Estimates, from a fitted model

# ML-estimated hardness [gigapascals]; ML-estimated formation enthalpy [eV atom⁻¹]; ML-estimated thermal conductivity [W/(m K)]; ML-estimated melting point [K]
Na4SnPtN4O11 = 1.10 -0.90 1.3 695
LiB2 = 13.0 -0.23 50 1700
K2MoO2F4 = 1.41 -2.66 1.2 756
Er2Mn3Cu = 4.57 -0.16 3.9 1298
FH4BrO4 = 0.92 -0.48 1.0 313
Zn2GaCuSe4 = 2.52 -0.71 4.7 1471
trigonal Sn3Pd2 [P-3m1] = 3.25 -0.50 31 1008
YCoSi = 8.2 -0.76 7.6 1844